R-3m LiPb(10-11) on C2/c Ba2ZnO3(001) by ML-r²SCAN+rVV10 with HSE06 band edges (remark: this method failed a lab check) -> electron Schottky barrier 0.9 eV
CsTl₂GaF₆ (R-3m) by ML-r2SCAN -> average electron effective mass 0.7 mₑ
BaTiO3/SrZr0.5Hf0.5O3 on SrTiO3(001) by an ML model of a dielectric-dependent hybrid with spin–orbit coupling (remark: this method failed a lab check) -> valence band step from SrZr₀.₅Hf₀.₅O₃ to BaTiO₃ 0.9 eV
GeSi₅As₄ (C2/m), carbon at the silicon position by ML-r²SCAN with HSE06 band edges (remark: further charges may be stable) -> trap level Et − Ev (+1/0) 0.0 eV
amorphous Hf74Zr17Si9 oxide by ML-r²SCAN with HSE06's shift (remark: a learned potential made the glass; this method failed a lab check) -> estimated optical band gap (Tauc) 5.4 eV
1L-ZrS₂ on a Ta₂Se electrode by ML-r²SCAN+rVV10 with HSE06 band edges (remark: this method failed a lab check) -> electron Schottky barrier 0.3 eV
ZnSiAsP (I2₁2₁2₁), tin at the silicon position, in the growth regime where the defect forms most readily by ML-r²SCAN with HSE06 band edges (remark: further charges may be stable) -> formation energy (EF = Eg/2) 0.3 eV
3C-SiC(100) with a TiSb overlayer by ML-r²SCAN with HSE06 band edges (remark: this method failed a lab check) -> electron Schottky barrier 0.2 eV
Na₆Sr₃CaTa₂O₁₂ (P-6m2), 300 K by ML-r2SCAN -> phonon thermal conductivity of the isotopically pure crystal 3.0 W m⁻¹ K⁻¹
amorphous Al46Si27Y27 oxide by an ML model of a learned potential -> density 3.4 g/cc
(001)-oriented Ce₁₆Th₂Ge₉C₉ surface (I4/mmm) by ML-r2SCAN -> WF 2.7 eV
AlSbI6 (Ccce) by ML-r²SCAN+rVV10 -> average electron effective mass 1.1 mₑ
K₂CdCaF₆ (Fm-3m) by ML-r2SCAN -> average electron effective mass 0.6 mₑ
Fm-3m BaO(100) on I-42d CuGaS2(101), fit 2 by ML-r²SCAN+rVV10 with HSE06 band edges -> valence band step from CuGaS₂ to BaO 0.4 eV
Zr₅Sn₅Mo₂ (C2/m) by ML-r2SCAN -> electron-phonon resistivity at 300 K 103 micro-ohm cm
PuS₂ (P-1), oxygen at the sulfur position by ML-r²SCAN+rVV10 with HSE06 band edges (remark: further charges may be stable) -> trap level Et − Ev (+1/0) 0.3 eV